Rough figures, taken from calculations and perturbed at random.

Approximate r2SCAN+rVV10 with HSE06 band edges hole barrier from the lower sheet into the upper for LaOBr on BiTeI (remark: this method failed a lab check: barrier for holes): about 1.47 eV.
Entry for Ge-site Se at the junction of amorphous Ti0.50Ge0.50 with Ge (sample no. 1, layer 2, site no. 3, local environment: 1 Ti, 4 Ge): approximate r2SCAN (VASP, relaxed) shift of the electron barrier = -0.43 eV.
Modelling W on Hf's site next to a vacancy of Hf in HfZrO4 (Pc, an ordered alloy) (remark: some electrons of W_Hf–v_Hf(-7) may be the host's own; W_Hf–v_Hf(-7) may not be converged; W_Hf–v_Hf can rearrange into a lower defect; some electrons of W_Hf(-3) may be the host's own; v_Hf can rearrange into a lower defect; a level of W_Hf–v_Hf may be missing) with approximate DFT-HSE06, one finds that the binding energy (positive if they attract) (W_Hf(-3) + v_Hf(-4) → W_Hf–v_Hf(-7)) is about -1.36 eV.
In the approximate r2SCAN+rVV10 with HSE06 band edges description of F-43m GaSb(111)A on R-3 MgTiO3(0001), the conduction offset (film less substrate) is about -0.30 eV.
If you need the shift of the band offsets (In0.5Al0.5As less In0.5Ga0.5As) for the In0.5Al0.5As/In0.5Ga0.5As(001) heterostructure with an interfacial As atom replaced by Sb (sheet concentration of 1.44×10¹⁴ atoms/cm²), approximate DFT-r2SCAN gives 0.0 eV.
Density functional theory with approximate DFT-HSE06 puts the binding energy (positive if they attract) (Fermi level at the host's own trapped hole's level) for the (Sc_Hf–Zr_Hf) defect complex in monoclinic HfO2 (remark: the host may rearrange around Sc_Hf(+1)) at 0.08 eV.
The approximate HSE06 with spin–orbit coupling value of the hole barrier from the first layer into the second for the junction between aluminum phosphide and gallium phosphide, coherently strained to (001)-oriented GaP is -0.40 eV.
This section concerns Si-site B at the junction of amorphous Ti0.50Si0.50 with Si (sample no. 26, layer 2, site no. 2, local environment: 1 Ti, 4 Si), whose shift of the electron barrier in approximate r2SCAN (VASP, unrelaxed, k points: 4) is about 0.15 eV.
In the approximate DFT-HSE06 description of migration of the P_Te–V_Te pair in zinc-blende ZnTe (-1 charge state), the top of the highest hop in which the guest moves is 2.50 eV.
Turning to F on O's site next to interstitial H in HfSiO4 (I41/amd), the approximate DFT-HSE06 binding energy (positive if they attract) (F_O(+1) + H_i(-1) → F_O–H_i(0)) amounts to about 1.1 eV.
If approximate DFT-r2SCAN is used for palladium in platinum at 650 K, the resulting segregation energy at the deepest site is -0.01 eV.
The approximate r2SCAN+rVV10 with HSE06 band edges data give the electron barrier for a bcc niobium(110)/monoclinic InGa3N4(010) [wurtzite (11-20)] stack (remark: this method failed a lab check: a barrier's change between two metals on one substrate) as -0.16 eV.
